Estimates for ideal, clean interfaces

ML-predicted r2SCAN+rVV10 run on Ti3SiC2(0001) (P6_3/mmc)/SrF2(111) (Fm-3m) interface (remark: this method failed a lab check: work of separation) finished: work of separation = 0.96 J/m²
ML-predicted r2SCAN+rVV10 run on R-3m PdCoO2(0001) on Cmcm SnSe(111) (remark: this method failed a lab check: work of separation) finished: work of separation = 2.86 J/m²
ML-predicted r2SCAN+rVV10 run on MoTe2(001) (P2_1/m)/NdGa2(0001) (P6/mmm) interface finished: work of separation = 1.7 J/m²
ML-predicted r2SCAN+rVV10 run on NbN(10-10) (P-6m2)/Ta3S2(010) (Aem2) interface finished: work of separation = 0.39 J/m²
ML-predicted r2SCAN+rVV10 run on Ge2ON2(110) (Cmc2_1)/Ba3GeO(010) (Pnma) interface finished: work of separation = 2.59 J/m²
ML-predicted r2SCAN+rVV10 run on Au(110) (Fm-3m)/C(110) (Fd-3m) interface (remark: this method failed a lab check: work of separation) finished: work of separation = 2.01 J/m²
ML-predicted r2SCAN+rVV10 run on Tb(0001) (P6_3/mmc)/MoB2(10-14) (R-3m) interface finished: work of separation = 3.86 J/m²
ML-predicted r2SCAN+rVV10 run on Mg2SiO4(100) (Pnma)/Li3N(11-20) (P6/mmm) interface finished: work of separation = 1.44 J/m²
ML-predicted r2SCAN+rVV10 run on AgCuS(110) (Cmcm)/Ba3Nb2O8(01-12) (R-3m) interface finished: work of separation = 0.72 J/m²
ML-predicted r2SCAN+rVV10 run on CoSn2(100) (I4/mcm)/LaZn(110) (Pm-3m) interface finished: work of separation = 1.89 J/m²
ML-predicted r2SCAN+rVV10 run on I4/mcm V5Si3(101) on P63/mmc Os(0001) finished: work of separation = 5.61 J/m²
ML-predicted r2SCAN+rVV10 run on SrTl(110) (Pm-3m)/BaTiO3(100) (P4mm) interface (remark: this method failed a lab check: work of separation) finished: work of separation = 1.71 J/m²